Surrogate-model predictions

We ran surrogate r2SCAN+rVV10 on a film of orthorhombic IrGe(011) on cubic TiIr3(100) and found that its work of separation is 4 J/m².
We ran surrogate r2SCAN+rVV10 on a film of bcc Nb(110) on orthorhombic Ta5B6(010) and found that its work of separation is 5.9 J/m².
When a film of rhombohedral Sb(01-15) on tetragonal BaNb4O6(001) is calculated with surrogate r2SCAN+rVV10, the work of separation is 0.7 J/m².
When a film of orthorhombic Pt2Ge3(201) on rhombohedral SrZrN2(10-14) is calculated with surrogate r2SCAN+rVV10 (remark: this method failed a lab check: work of separation), the work of separation is 1.5 J/m².
When a film of bcc Na(100) on tetragonal Hf3Te2(001) is calculated with surrogate r2SCAN+rVV10, the work of separation is 0.5 J/m².
We ran surrogate r2SCAN+rVV10 on a film of tetragonal YSi2(001) on perovskite Ti3AlC(100) and found that its work of separation is 2.6 J/m².
We ran surrogate r2SCAN+rVV10 on a film of trigonal SrMg2N2(10-11) on monoclinic ScTaO4(110) and found that its work of separation is 1.3 J/m².
We ran surrogate r2SCAN+rVV10 on a film of orthorhombic Pd3S(110) on orthorhombic Ag3Sn(001) and found that its work of separation is 2.6 J/m².
We ran surrogate r2SCAN+rVV10 on a film of 1T-PtTe2(0001) on tetragonal NbP(001) and found that its work of separation is 2.3 J/m².
We ran surrogate r2SCAN+rVV10 on a film of post-perovskite CaPtO3(110) on orthorhombic NdGaO3(100) and found that its work of separation is 3.1 J/m².
We ran surrogate r2SCAN+rVV10 on P4/nmm CaHBr(001) on Pm-3m SrTiO3(110) and found that its work of separation is 0.3 J/m².
We ran surrogate r2SCAN+rVV10 on a film of tetragonal Ta2Se(001) on MoSi2-type TaNi2(112) and found that its work of separation is 1.5 J/m².
When a film of rock-salt ThP(100) on rhombohedral B13C2(01-15) is calculated with surrogate r2SCAN+rVV10, the work of separation is 2.6 J/m².
We ran surrogate r2SCAN+rVV10 on P21/m Nb2Se3(10-1) on I4/mcm Mo5Ge3(110) and found that its work of separation is 1.4 J/m².
We ran surrogate r2SCAN+rVV10 on TiN(001) on IrO2(101) (rutile type) (remark: this method has passed no lab check, and failed one on pairs that react) and found that its work of separation is 2.8 J/m².
When a film of hexagonal ZrB2(10-11) on hexagonal Co(10-10) is calculated with surrogate r2SCAN+rVV10, the work of separation is 3.7 J/m².
We ran surrogate r2SCAN+rVV10 on a film of tetragonal Ba2Nb5O9(001) on cubic CsAu(100) (remark: this method failed a lab check: work of separation) and found that its work of separation is 0.7 J/m².
When Cmcm BaZnOS(010) on Fm-3m Rb2O(111) is calculated with surrogate r2SCAN+rVV10, the work of separation is 0.3 J/m².
We ran surrogate r2SCAN+rVV10 on a film of cubic LaPt2(111) on hexagonal Zn(10-10) and found that its work of separation is 2.5 J/m².
When Hf(0001) on YTaO4(−111) (M′-fergusonite type) is calculated with surrogate r2SCAN+rVV10 (remark: this method failed a lab check: a work of adhesion's change between two substrates), the work of separation is 2.1 J/m².
We ran surrogate r2SCAN+rVV10 on Fm-3m Pd(111) on P-3m1 CaCd2Sb2(10-11) (remark: this method failed a lab check: work of separation) and found that its work of separation is 2.3 J/m².
When a film of hexagonal NbN(10-10) on tetragonal MnF2(110) is calculated with surrogate r2SCAN+rVV10 (remark: this method failed a lab check: work of separation), the work of separation is 1 J/m².
We ran surrogate r2SCAN+rVV10 on a film of tetragonal Zr2Si(211) on WC-type ZrTe(10-10) and found that its work of separation is 1.5 J/m².
When a film of cubic YPd3(110) on tetragonal W5Si3(100) is calculated with surrogate r2SCAN+rVV10, the work of separation is 3.3 J/m².
We ran surrogate r2SCAN+rVV10 on P63/mcm Ti5Si3(10-10) on Fm-3m InTe(110) and found that its work of separation is 2.2 J/m².
We ran surrogate r2SCAN+rVV10 on Fm-3m CeO2(110) on I4/mmm Ba2ZrO4(001) and found that its work of separation is 0.9 J/m².
When Nb(110) on LaB6(111) (calcium hexaboride structure) is calculated with surrogate r2SCAN+rVV10 (remark: this method has passed no lab check, and failed one on pairs that react), the work of separation is 3.4 J/m².
When a film of hexagonal Ho(0001) on orthorhombic NbB(010) is calculated with surrogate r2SCAN+rVV10, the work of separation is 3.7 J/m².
When a film of rhombohedral Sb(01-15) on hexagonal BN(0001) is calculated with surrogate r2SCAN+rVV10 (remark: this method failed a lab check: work of separation), the work of separation is 0.2 J/m².
When Fm-3m PbTe(110) on P-4m2 InGaSb2(100) [zincblende (110)] is calculated with surrogate r2SCAN+rVV10, the work of separation is 0.8 J/m².
We ran surrogate r2SCAN+rVV10 on a film of hexagonal BN(0001) on cubic CaSe(100) and found that its work of separation is 0.3 J/m².
We ran surrogate r2SCAN+rVV10 on a film of hexagonal SrAs(10-10) on orthorhombic Ca3VN3(100) and found that its work of separation is 0.8 J/m².